Estimated by a model fitted to DFT

TbAs(100)/Cu3Sn(001) interface | estimated r2SCAN+rVV10 | work of separation 1.16 J/m^2
GdSb(100)/YN(100) interface | estimated r2SCAN+rVV10 (remark: this method failed a lab check: work of separation) | work of separation 1.09 J/m^2
Rh2P(100)/ZrW2(111) interface | estimated r2SCAN+rVV10 | work of separation 6.11 J/m^2
CdP2(100)/BaSnF6(01-12) interface | estimated r2SCAN+rVV10 | work of separation 0.37 J/m^2
YGe(001)/PdTe2(0001) interface | estimated r2SCAN+rVV10 | work of separation 1.3 J/m^2
Si(110)/Ag2BaS2(0001) interface | estimated r2SCAN+rVV10 | work of separation 1.18 J/m^2
Ta5B6(010)/cubic CdS(110) interface | estimated r2SCAN+rVV10 (remark: this method failed a lab check: work of separation) | work of separation 1.68 J/m^2
Cmc21 SrBi2Ta2O9(100) on Pa-3 RuS2(100) | estimated r2SCAN+rVV10 | work of separation 1.52 J/m^2
Ni3Sn4(001)/TiB(001) interface | estimated r2SCAN+rVV10 | work of separation 3.37 J/m^2
P63/mmc Os(10-10) on R-3m Sr3P2O8(0001) | estimated r2SCAN+rVV10 (remark: this method failed a lab check: work of separation) | work of separation 0.7 J/m^2
YH2(110)/Al(111) interface | estimated r2SCAN+rVV10 | work of separation 1.52 J/m^2
Rh(111)/Y2SiO5(11-1) interface | estimated r2SCAN+rVV10 (remark: this method failed a lab check: work of separation) | work of separation 1.29 J/m^2